Estimated by a model fitted to DFT

Compound & Symmetry & Case & Functional & Complex binding energy (isolated defects minus complex) for E$_F$ = E$_v$ + E$_g$/2 [eV] \\
\hline
zinc-blende gallium antimonide & F-43m & Sn$_{\mathrm{Ga}}$-Be$_{\mathrm{Ga}}$ & surrogate HSE06 & 0.25 \\
zinc-blende InP & F-43m & As on In's site next to Sn on In's site & ML-HSE06 & -0.1 \\